Estimated by a model fitted to DFT

formula & method & remark & work of separation [J/m²] \\
\hline
WN(0001) grown on MgI₂(0001) & ML-r2SCAN+rVV10 & this method failed a lab check: work of separation & 0.5 \\
HfRu(100) grown on CaZnF₄(001) & ML-r2SCAN+rVV10 & this method failed a lab check: work of separation & 2.5 \\
Ti₂AlC(0001) grown on NdGaO₃(110) & ML-r2SCAN+rVV10 & this method failed a lab check: work of separation & 3.3 \\
Cu₂SiS₃(010) grown on SnSe(100) [Pnma] & ML-r2SCAN+rVV10 & - & 0.3 \\